Surrogate-model predictions

crystal  method  remark  result
Pt(001) coating on Al-ended AlB2(0001) (aluminium diboride structure)  surrogate r²SCAN+rVV10  this method has passed no lab check, and failed one on pairs that react  interfacial cleavage energy 5.86 J m-2
ThGe(100)/FeB(110)  surrogate r²SCAN+rVV10  -  work of separation (WoS) 2.66 J m-2
I41/amd WB(001) on I41/amd HfSiO4(110)  surrogate r²SCAN+rVV10  this method failed a lab check: work of separation  work of separation (WoS) 0.96 J m-2
Fm-3m HoTe(100) on I4/mcm Mo5Ge3(100)  surrogate r²SCAN+rVV10  -  work of separation (WoS) 1.76 J m-2
CuAl(11-2)/InTe(100)  surrogate r²SCAN+rVV10  -  work of separation (WoS) 1.1 J m-2
R-3 MgPdF6(0001) on R-3c InF3(0001)  surrogate r²SCAN+rVV10  -  work of separation (WoS) 0.82 J m-2
Mo5Ge3(110)/TiSi2(111) [Fddd]  surrogate r²SCAN+rVV10  -  work of separation (WoS) 3.68 J m-2
Fm-3m NiSi2(110) on R-3m GeSb2Te4(0001)  surrogate r²SCAN+rVV10  this method failed a lab check: work of separation  work of separation (WoS) 0.46 J m-2
GaAs(110)/LaGaO3(001)  surrogate r²SCAN+rVV10  -  work of separation (WoS) 1.43 J m-2
Cmcm NbB(111) on Pmn21 TaIrTe4(001)  surrogate r²SCAN+rVV10  -  work of separation (WoS) 1.21 J m-2
P63/mmc Ti2GaN(10-10) on Imm2 Cu2GeTe3(010)  surrogate r²SCAN+rVV10  -  work of separation (WoS) 1.2 J m-2
LaRu2(110)/WS2(0001)  surrogate r²SCAN+rVV10  this method failed a lab check: work of separation  work of separation (WoS) 1.45 J m-2